- Pd(111)–SiC(110) (zinc blende type) interface: ML-r2SCAN+rVV10 with HSE06 band edges Schottky barrier to the conduction band 0.9 eV
- Os(0001) on K-ended KMgF3(001) (cubic perovskite structure): ML-r2SCAN+rVV10 with HSE06 band edges Schottky barrier to the conduction band 6.1 eV
- Co(0001) on AlN(11−20) (wurtzite structure): ML-r2SCAN+rVV10 with HSE06 band edges Schottky barrier to the conduction band 2.9 eV
- Zn(0001)–antifluorite-structured Na2O(110) interface: ML-r2SCAN+rVV10 with HSE06 band edges Schottky barrier to the conduction band 0.6 eV
- RuAl(110) on CaF2(111) (fluorite structure): ML-r2SCAN+rVV10 with HSE06 band edges Schottky barrier to the conduction band 3.6 eV
- Co(0001)–zircon-structured ScPO4(100) interface: ML-r2SCAN+rVV10 with HSE06 band edges Schottky barrier to the conduction band 2.2 eV
- Cr(110)–β-NaFeO2-structured LiGaO2(010) interface: ML-r2SCAN+rVV10 with HSE06 band edges Schottky barrier to the conduction band 1.0 eV
- Mg(0001)–Zr-terminated orthorhombic perovskite-structured CaZrO3(010) interface: ML-r2SCAN+rVV10 with HSE06 band edges Schottky barrier to the conduction band 1.2 eV
- Au(111)–M′-fergusonite-structured YTaO4(010) interface: ML-r2SCAN+rVV10 with HSE06 band edges Schottky barrier to the conduction band 1.9 eV
- Sb(0001)–Sr-terminated orthorhombic perovskite-structured SrHfO3(010) interface: ML-r2SCAN+rVV10 with HSE06 band edges Schottky barrier to the conduction band 3.8 eV
- CuZn(110) on YAlO3(001) (orthorhombic perovskite structure): ML-r2SCAN+rVV10 with HSE06 band edges Schottky barrier to the conduction band 3.5 eV
- CuPd(110)–Mg-terminated cubic perovskite-structured KMgF3(001) interface: ML-r2SCAN+rVV10 with HSE06 band edges Schottky barrier to the conduction band 4.9 eV
- Ir(111)–monoclinic tungsten trioxide-structured WO3(001) interface: ML-r2SCAN+rVV10 with HSE06 band edges Schottky barrier to the conduction band 0.3 eV
- Ca(001) on SnO2(100) (rutile structure): ML-r2SCAN+rVV10 with HSE06 band edges Schottky barrier to the conduction band -0.7 eV
- Ba(110)–Ga2O3(100) (β-gallia type) interface: ML-r2SCAN+rVV10 with HSE06 band edges Schottky barrier to the conduction band -0.3 eV
- Sr(001)–A-type sesquioxide-structured La2O3(0001) interface: ML-r2SCAN+rVV10 with HSE06 band edges Schottky barrier to the conduction band 0.7 eV
- Ba(110)–Ti-terminated tetragonal perovskite-structured PbTiO3(100) interface: ML-r2SCAN+rVV10 with HSE06 band edges Schottky barrier to the conduction band 0.2 eV
- Pd(001)–wurtzite-structured ZnO(10−10) interface: ML-r2SCAN+rVV10 with HSE06 band edges Schottky barrier to the conduction band 0.6 eV
- Ni(111)–ilmenite-structured MgTiO3(10−14) interface: ML-r2SCAN+rVV10 with HSE06 band edges Schottky barrier to the conduction band 1.3 eV
- Rh(001)–Al2O3(01−12) (corundum type) interface: ML-r2SCAN+rVV10 with HSE06 band edges Schottky barrier to the conduction band 4.5 eV
- Pb(111) on PbWO4(101) (scheelite structure): ML-r2SCAN+rVV10 with HSE06 band edges Schottky barrier to the conduction band 1.8 eV
- Ni(001)–pseudobrookite-structured Ta3N5(110) interface: ML-r2SCAN+rVV10 with HSE06 band edges Schottky barrier to the conduction band 0.5 eV
- Ir(001)–rock salt-structured KCl(001) interface: ML-r2SCAN+rVV10 with HSE06 band edges Schottky barrier to the conduction band 3.2 eV
- Mo(110)–zircon-structured YVO4(100) interface: ML-r2SCAN+rVV10 with HSE06 band edges Schottky barrier to the conduction band 0.4 eV
- Pt(111)–lithiophosphate-structured Li3PO4(110) interface: ML-r2SCAN+rVV10 with HSE06 band edges Schottky barrier to the conduction band 5.4 eV
- Os(0001)–β-YF3-structured YF3(001) interface: ML-r2SCAN+rVV10 with HSE06 band edges Schottky barrier to the conduction band 4.5 eV
- CuZn(110)–rutile-structured SnO2(110) interface: ML-r2SCAN+rVV10 with HSE06 band edges Schottky barrier to the conduction band -0.2 eV
- TiAl(101)–fluorite-structured SrF2(110) interface: ML-r2SCAN+rVV10 with HSE06 band edges Schottky barrier to the conduction band 2.5 eV
- Cu(001)–TiO2-terminated cubic perovskite-structured BaTiO3(001) interface: ML-r2SCAN+rVV10 with HSE06 band edges Schottky barrier to the conduction band 0.0 eV
- Re(0001)–HfO2(−111) (baddeleyite type) interface: ML-r2SCAN+rVV10 with HSE06 band edges Schottky barrier to the conduction band 2.0 eV
- Bi(0001)–antifluorite-structured Na2O(110) interface: ML-r2SCAN+rVV10 with HSE06 band edges Schottky barrier to the conduction band 1.2 eV
- Ag(111)–Ga2O3(11−20) (corundum type) interface: ML-r2SCAN+rVV10 with HSE06 band edges Schottky barrier to the conduction band 0.6 eV